Within ML-DFT (r2SCAN), a pair of Ge_Nb and Nb_Ge antisite defects in hexagonal Nb$_{2}$Ge [P$\bar{6}$2m] (charge: 0) is found to have an energy cost of swapping two nearby atoms of 3.3 eV.

Within ML-DFT (r2SCAN), Nb35V5Zn8Ge24 [I-4] is found to have an intraband plasma frequency of 1.6 eV.

A substitutional Te impurity at the P site in hexagonal ordered Sr$_{0.5}$Ca$_{0.5}$P [P$\bar{6}$2m] was studied in ML-hybrid DFT (HSE06) (remark: further charges may be stable), where its donor level (+1/0) above E$_{v}$ equals 0.3 eV.

cubic K$_{4}$UTa$_{3}$O$_{12}$ [Im$\bar{3}$m] was studied in ML-r2SCAN+rVV10 (remark: without LO-TO splitting), where its highest optical phonon frequency at Γ equals 853 cm-1.

trigonal In$_{3}$Ga$_{3}$As$_{2}$P$_{4}$ [P321] was studied in ML-hybrid DFT (HSE06), where its estimated band-gap energy equals 1.3 eV.

Interstitial O in MgTa2O5 [C2] was studied in ML-hybrid DFT (HSE06) (remark: further charges may be stable), where its donor level (+1/0) above E$_{v}$ equals 0.2 eV.

A native S interstitial in orthorhombic MgHg$_{2}$Se$_{2}$S [Cmc2$_{1}$] (in the growth regime where the defect forms most readily) was studied in ML-r2SCAN with HSE06 band edges (remark: further charges may be stable), where its defect formation enthalpy with the Fermi energy at midgap equals 1.2 eV.

Cu vacancy diffusion in orthorhombic CuGe$_{2}$O$_{5}$ [Pna2$_{1}$] (ion charge: 2, path: the easiest) was studied in ML-HSE06 on a learned potential's paths, where its E$_{mig}$ equals 1.6 eV.

cubic ordered HfTe$_{0.125}$Se$_{0.875}$ [Fm$\bar{3}$m] was studied in ML-DFT (r2SCAN), where its intraband plasma frequency equals 3.7 eV.

Rb2Cu2US4 [No. 1] was studied in ML-DFT (r2SCAN), where its ε$_{∞}$ (r2SCAN) equals 5.9.

Within ML-r2SCAN+rVV10, an Al(111)/Ta$_{2}$C(0001) stack (remark: this method failed a lab check) is found to have an ideal work of separation (W$_{sep}$) of 4.1 J/m².

trigonal YMg$_{3}$(OH)$_{6}$Cl$_{3}$ [P$\bar{3}$m1] was studied in ML-DFT (r2SCAN), where its shear modulus of elasticity equals 21 GPa.

monolayer α-In2Se3 (octahedral In down) on VN(100) was studied in ML-r2SCAN+rVV10 with HSE06 band edges (remark: this method failed a lab check), where its electron barrier height equals -0.5 eV.

Within ML-DFT (r2SCAN), the (001) surface of Y2Ni4GaGe3 [P4mm] is found to have a r²SCAN adsorption energy of H of -0.4 eV.

Within ML-hybrid DFT (HSE06), orthorhombic Rb$_{2}$PtReO$_{5}$ [Cmcm] is found to have an estimated band-gap energy of 1.9 eV.

Within ML-DFT (r2SCAN), monoclinic Zr$_{3}$Nb$_{8}$InC$_{2}$ [C2/m] is found to have a B$_{0}$ of 161 GPa.